## Fm-3m Au(111) on Fm-3m CaO(100), fit 2
ML-r2SCAN+rVV10 with HSE06 band edges results
remark: this method failed a lab check
electron barrier: 3.58 eV

## Al4Cr2O9 (space group P-3c1), (01-12) surface
ML-r2SCAN meta-GGA results
ionization energy: 5.54 eV

## H2 K1 Np1 O4 (space group P2_12_12_1)
ML-r2SCAN meta-GGA results
shear modulus: 20.3 GPa

## Cu1 Ga1 Se4 Zn2 (space group I-42m), Ge_Se defect, at the allowed chemical potentials that minimize its formation energy
ML-r2SCAN with HSE06 band edges results
remark: further charges may be stable
formation energy with Fermi level in mid gap: 2.21 eV

## Br2 H8 Hg1 N4 (space group C2/m)
ML-r2SCAN+rVV10 results
formation energy: -0.39 eV per atom

## Ga2 Hg1 Se3 (space group P2_1/m)
ML-DD-r2SCANH with spin-orbit coupling results
predicted band gap: 2.21 eV

## In0.5Ga0.5P/AlAs0.9375Sb0.0625 on GaAs(001)
ML-HSE06 with spin–orbit coupling results
remark: this method failed a lab check
electron barrier from the first layer into the second: -0.07 eV

## bilayer CrO3
ML-r2SCAN+rVV10 results
remark: this method failed a lab check
work of separation: 0.283 J/m²

## tetragonal TiGa3(001) grown on orthorhombic CrB(111)
ML-r2SCAN+rVV10 results
remark: this method failed a lab check
work of separation: 3.84 J/m²

## Rb2CaYbSb2 (space group P-4m2), (101) surface, from the bulk band edges
ML-r2SCAN+rVV10 results
ionization energy: 2.17 eV

## Ca3 Cu2 In1 Ir2 (space group Cmce)
ML-r2SCAN meta-GGA results
predicted band gap: 0.00 eV

## Ag1 Na1 O4 W1 (space group Pnma)
ML-HSE06 hybrid DFT results
electronic permittivity: 3.29

## Ca2 H8 U1 (space group Immm)
ML-r2SCAN meta-GGA results
hole mass: 8.6 m_e

## (Al2O3)0.593(ZnO)0.293(TeO2)0.081(Nb2O5)0.033 glass
ML-r2SCAN+rVV10 results
remark: a learned potential made the glass
formation energy: -2.87 eV/atom

## β-In0.5Ga1.5O3/β-AlIn0.25Ga0.75O3 heterojunction on β-Ga2O3(010)
an ML model of a dielectric-dependent hybrid with spin–orbit coupling results
remark: this method failed a lab check
electron barrier from the first layer into the second: 1.13 eV

## K0.5Na0.5TaO3/NaNbO3 heterojunction on Ba0.5Sr0.5TiO3(001)
an ML model of a dielectric-dependent hybrid with spin–orbit coupling results
remark: this method failed a lab check
electron barrier from the first layer into the second: -0.49 eV

## Ba2 Se2 Sn1 Te2 (space group P2_1/m)
ML-HSE06 hybrid DFT results
electronic permittivity: 6.20

## Ag2 Cs1 Na1 Po2 (space group P-3m1)
ML-r2SCAN+rVV10 results
predicted band gap: 0.11 eV

## In0.625Ga0.375As/In0.25Ga0.75As0.6875Sb0.3125 heterojunction on InP(001)
ML-HSE06 with spin–orbit coupling results
remark: this method failed a lab check
electron barrier from the first layer into the second: 0.28 eV

## AlAs0.375P0.625/Al0.125Ga0.875As0.875P0.125 on GaAs(001)
ML-HSE06 with spin–orbit coupling results
remark: this method failed a lab check
hole barrier from the first layer into the second: -0.67 eV

## Hf2 Ni1 O6 (space group P2_12_12_1), (010) surface
ML-r2SCAN+U results
surface energy: 1.53 J/m²

## La1 N4 Rb2 Re1 (space group I-4), Sr_Rb defect
ML-r2SCAN with HSE06 band edges results
remark: further charges may be stable
transition level above valence band (0/-1): 3.03 eV

## N14 Sc8 Ti7 (space group C2/m), (310) surface
ML-r2SCAN meta-GGA results
surface energy: 1.45 J/m²

## Cu2SrSiSe4 (space group Pmn21), neutral Se vacancy, Se-rich
ML-HSE06 hybrid DFT results
formation energy: 2.59 eV